A fitted model's guesses (not calculations):

Crystal  Space group  System  Theory  Remark  Result
BiPdOsO6  P42nm  -  ML-r²SCAN+U  -  shear modulus 56 GPa
Sr4MnNb3Cr12  Im-3m  -  ML-r²SCAN  -  formation energy 0.26 eV per atom
Rb8Ir3RuO4F16  Cmcm  -  ML-r²SCAN+rVV10  -  mean electron effective mass 25.1 electron masses
RbTlBr4  Pnna  -  ML-r²SCAN  -  mean electron effective mass 0.59 electron masses
Ba13Bi2Ti16Se48  R3m  (11-20) surface  ML-r²SCAN  -  surface energy 0.42 J/m²
Y4Zn10Cd9Ga2  I4/mmm  -  ML-r²SCAN  -  plasma frequency 4.36 eV
SrCuSi  P213  Cu–Si antisite pair, charge: 0  ML-r²SCAN  -  energy to exchange two nearby atoms 1.10 eV
Ac3AlO6  Cmc21  (110)-oriented surface, from the bulk band edges  ML-HSE  -  ionization potential 5.18 eV
MgSn2O5  Cmcm  Cu_Sn defect  ML-r²SCAN with HSE06 band edges  further charges may be stable  transition level above valence band (+1/0) 0.71 eV
BaBeO2  R-3m  -  ML-r²SCAN  without LO-TO splitting  highest zone-center phonon frequency 1078 cm⁻¹
BiIn0.5Sc0.5O3/BaSnS3 heterojunction (substrate: SrTiO3(001))  -  -  an ML model of a dielectric-dependent hybrid + SOC  this method failed a lab check  electron barrier from the first layer into the second -1.66 eV
SrGeTeO6  P312  Sb on Te's site  ML-HSE  further charges may be stable  transition level above valence band (+1/0) 0.49 eV